compound; symmetry; system; functional; remark; result
Sr2NpO6H; P1; -; ML-hybrid DFT (HSE06); -; predicted energy gap 3.3 eV
calcium magnesium telluride Ca4MgTe5; Imm2; -; ML-r2SCAN+rVV10; without LO-TO splitting; ω_max(Γ) 229 1/cm
RhBi on InGaP2(110); -; -; ML-DFT (r2SCAN); -; interfacial energy γ 0.3 J m⁻²
cubic CeO2 (111)/cubic GaSb (110); -; -; ML-r2SCAN+rVV10 with HSE06 band edges; -; valence-band edge of CeO2 above that of GaSb -2.7 eV
amorphous Lu2O3–La2O3–SiO2 (40.3 mol% Lu2O3, 21 mol% La2O3, 38.7 mol% SiO2); -; -; ML-DFT (r2SCAN); a learned potential made the glass; static k value 15
silver thioarsenite; R3c; -; ML-hybrid DFT (HSE06); -; predicted energy gap 1.9 eV
ZnPtCrO3; P1; -; ML-r2SCAN+U; -; E_f -1.6 eV atom⁻¹
La2OSe2; P2_1/c; O self-interstitial (O_i), under the most favorable growth conditions for the defect; ML-r2SCAN with HSE06 band edges; further charges may be stable; defect formation energy at mid-gap 1.2 eV
ZnCN2; I-42d; (110) surface; ML-r2SCAN+rVV10; -; ionization potential 6.4 eV
crystalline RhTc on an a-HfO2 substrate, with 7 interfacial O atoms per nm²; -; -; ML-DFT (r2SCAN); "a learned potential made the glass; this method failed a lab check"; effective work function 5.5 eV
silver indium tin selenide AgInSnSe4; I-4; -; ML-DFT (r2SCAN); -; ε∞ (r2SCAN) 7.6
Y18As5Au10; I4/m; (001) facet; ML-DFT (r2SCAN); -; vacuum work function 3.4 eV
Th4B2C5; P2_1/m; -; ML-DFT (r2SCAN); without LO-TO splitting; ω_max(Γ) 1273 1/cm
amorphous Ca0.44Si0.42Sc0.14O0.87N0.41; -; -; an ML model of a learned potential; -; mass per unit volume 3.2 g cm⁻³
β-Al1.5In0.5O3/β-Al0.75In0.25GaO3 on β-Ga2O3(001); -; -; an ML model of a dielectric-dependent hybrid + SOC; this method failed a lab check; valence-band edge of β-Al1.5In0.5O3 above that of β-Al0.75In0.25GaO3 -0.2 eV
Rb3Te2S; P-62m; -; ML-DFT (r2SCAN); -; effective mass of holes 1.7 mₑ
Sr2Au3Mg4In intermetallic; P-4m2; -; ML-DFT (r2SCAN); -; predicted energy gap 0.0 eV
tetragonal TaP (103)/orthorhombic Ni2Si (100); -; -; ML-r2SCAN+rVV10; this method failed a lab check; separation work 3.2 J m⁻²
Ca16H25C6N3O7; P-1; -; ML-hybrid DFT (HSE06); -; predicted energy gap 4.1 eV
yttrium cobalt iodide Y2Co2I; P-6m2; (0001) facet; ML-DFT (r2SCAN); -; vacuum work function 3.9 eV
P-43m Cu3VSe4(100) on Pm-3m LaAlO3(100), fit 3; -; -; ML-r2SCAN+rVV10; this method failed a lab check; separation work 1.1 J m⁻²
KGaAl; P3m1; -; ML-DFT (r2SCAN); -; shear modulus 16 GPa
CuS2 on AlGaN2(0001); -; -; ML-DFT (r2SCAN); -; interfacial energy γ 0.7 J m⁻²
BAs; P63mc; La on As's site; ML-hybrid DFT (HSE06); further charges may be stable; (0/−1) charge transition level above the VBM 0.6 eV
amorphous Te73Ti27 oxide; -; -; ML-hybrid DFT (HSE06); a learned potential made the glass; predicted electronic gap counting tail states 3.4 eV
Pt2SbP7F24; R3m; (01-11) facet; ML-r2SCAN+rVV10; -; surface formation energy 0.1 J m⁻²
cesium tungsten fluoride Cs2WF7; Pnma; -; ML-r2SCAN+U; -; shear modulus 7 GPa
CsMoF4; P21/c; -; ML-r2SCAN+U; -; conduction-band effective mass 1.2 mₑ
rubidium dihydrogen phosphate; Fdd2; (010) facet, from the bulk band edges; ML-DFT (r2SCAN); -; ionization potential 7.1 eV
FrTaBr6; C2/c; -; ML-DFT (r2SCAN); -; ε∞ (r2SCAN) 4.1
Os (10-10)/monolayer SnS2 contact; -; -; ML-r2SCAN+rVV10 with HSE06 band edges; this method failed a lab check; n-SBH 0.8 eV
amorphous Y0.47Ga0.31Al0.22O0.95N0.37; -; -; ML-r2SCAN+rVV10; a learned potential made the glass; E-modulus 119 GPa